| Crystal | Symmetry | Case | Method | Result |
|---|---|---|---|---|
| MnNi5As | P4/mmm | - | ML-DFT (r2SCAN) | plasma energy 4.06 eV |
| trigonal Fe3Re3Pd4 (10-13) surface | P3m1 | - | ML-DFT (r2SCAN) | surface energy per unit area 2.18 J m-2 |
| tetragonal Ga2SiSe (110) surface | I-42d | from the bulk band edges | ML-hybrid DFT (HSE06) | ionization energy 5.41 eV |
| monoclinic YFeWO6 | Pc | - | ML-r2SCAN+U | formation enthalpy -2.61 eV/atom |